According to ML-r2SCAN, La6Ir3Cd [P21/m] has a resistivity at 300 K of 186 μΩ cm.
At the ML-r2SCAN level, cubic Y₄Mg₄NiIr₃Rh₄ [F4̄3m] shows a resistivity at 300 K of 11.6 μΩ cm.
At the ML-r2SCAN level, monoclinic Pd₄AgSe [P2₁/m] shows a resistivity at 300 K of 37.0 μΩ cm.
According to ML-r2SCAN, monoclinic Cu₂Si₂AsP₃ [C2] has a resistivity at 300 K of 35.4 μΩ cm.
According to ML-r2SCAN, Mn3V7Cr10Ir12 [Cmcm] has a resistivity at 300 K of 49 μΩ cm.
At the ML-r2SCAN level, orthorhombic Ni₆SnSb [Pmm2] shows a resistivity at 300 K of 12.4 μΩ cm.
According to ML-PBEsol + SOC, cubic ScCo₃B [Pm3̄m] has a resistivity at 300 K of 32.6 μΩ cm.
At the ML-r2SCAN level, tetragonal Hf₂TaTi₂In₅Rh₆ [I4/mmm] shows a resistivity at 300 K of 32.0 μΩ cm.
At the ML-PBEsol level, tetragonal Er₄WN₄ [I4/m] shows a resistivity at 300 K of 37.6 μΩ cm.
According to ML-r2SCAN, Zr4Ga9Sn2Rh2 [Pnma] has a resistivity at 300 K of 52 μΩ cm.
At the ML-PBEsol + SOC level, orthorhombic Zr₉Cd₂PdN₅ [Cmcm] shows a resistivity at 300 K of 62 μΩ cm.
At the ML-r2SCAN level, cubic Er₃TiBe₂Cu₆Ru₉ [F4̄3m] shows a resistivity at 300 K of 55 μΩ cm.